Surrogate-model predictions

rutile SnO2 (P42/mnm), germanium substituting for tin neighboring antimony substituting for tin (Ge_Sn–Sb_Sn) / estimated HSE06 hybrid DFT / binding energy (positive if they attract) (Ge_Sn(+1) + Sb_Sn(+1) → Ge_Sn–Sb_Sn(+2)): -0.29 eV
antiferrodistortive SrTiO3, boron substituting for strontium neighboring nitrogen substituting for oxygen (B_Sr–N_O) / surrogate HSE06 hybrid DFT / binding energy (positive if they attract) (B_Sr(+1) + N_O(+4) → B_Sr–N_O(+5)): 1.43 eV
molybdenite (MoS2) (P63/mmc), germanium substituting for molybdenum neighboring a molybdenum interstitial (Ge_Mo–Mo_i) / surrogate HSE06 hybrid DFT / binding energy (positive if they attract) (Ge_Mo(-2) + Mo_i(+2) → Ge_Mo–Mo_i(0)): 2.38 eV
cubic Sc2O3 (Ia-3), I on O's site next to Si on O's site / estimated HSE06 hybrid DFT / binding energy (positive if they attract) (between neutral defects): 2.68 eV
zinc-blende SiGe (F-43m), Sb on Si's site next to interstitial H, an ordered alloy / estimated HSE06 hybrid DFT / binding energy (positive if they attract) (Sb_Si(+1) + H_i(+1) → Sb_Si–H_i(+2)): -0.32 eV
HfO2 (Pca21), Li on Hf's site next to N on O's site / estimated HSE06 hybrid DFT / binding energy (positive if they attract) (Fermi level at the conduction band's bottom): -0.81 eV
HfZrO4 (Pc), C on O's site next to Sr on Hf's site, an ordered alloy / estimated HSE06 hybrid DFT / binding energy (positive if they attract) (C_O(+2) + Sr_Hf(-2) → C_O–Sr_Hf(0)): 1.34 eV
Si, arsenic at a substitutional site neighboring beryllium at a substitutional site (As_Si–Be_Si) / ML-predicted HSE06 hybrid DFT / binding energy (positive if they attract) (As_Si(+1) + Be_Si(-2) → As_Si–Be_Si(-1)): 1.12 eV
4H-SiC, tin substituting for carbon neighboring titanium substituting for silicon (Sn_C–Ti_Si) / ML-HSE06 hybrid DFT / binding energy (positive if they attract) (Fermi level at the conduction band's bottom): 0.59 eV
Si2N2O (Cmc21), C on N's site next to Ga on N's site / ML-predicted HSE06 hybrid DFT / binding energy (positive if they attract) (Fermi level at mid-gap): 0.6 eV
GaN, lithium substituting for gallium neighboring tantalum substituting for gallium (Li_Ga–Ta_Ga) / estimated HSE06 hybrid DFT / binding energy (positive if they attract) (Li_Ga(-2) + Ta_Ga(+2) → Li_Ga–Ta_Ga(0)): 2.18 eV
monoclinic ZrO2, tantalum substituting for zirconium neighboring an interstitial chlorine atom (Ta_Zr–Cl_i) / ML-HSE06 hybrid DFT / binding energy (positive if they attract) (Ta_Zr(0) + Cl_i(-1) → Ta_Zr–Cl_i(-1)): 0.35 eV